Predictions of a model fitted to DFT for real and hypothetical materials

| compound | space group | functional | 633 nm reflectance [%] |
|---|---|---|---|
| AgRhSe$_{4}$ | C2/m, no. 12 | ML-r2SCAN meta-GGA | 56.2 |
| SrNi$_{3}$Ge$_{2}$ | C2/m, no. 12 | ML-r2SCAN meta-GGA | 55.8 |
| Ta$_{3}$S$_{4}$ | Pm, no. 6 | ML-r2SCAN meta-GGA | 39.9 |
| Zr27PTe26 | P-6m2 | ML-r2SCAN meta-GGA | 49.2 |
| YLi$_{3}$In$_{2}$ | P6$_{3}$/mmc, no. 194 | ML-r2SCAN meta-GGA | 58.2 |
| Eu$_{3}$Al$_{2}$P$_{4}$ | C2/c, no. 15 | ML-r2SCAN meta-GGA | 26.9 |
| La$_{4}$Ga$_{2}$N | I4/mmm, no. 139 | ML-r2SCAN meta-GGA | 50.9 |
| YGa5Fe2 | I4/mmm | ML-r2SCAN meta-GGA | 57.7 |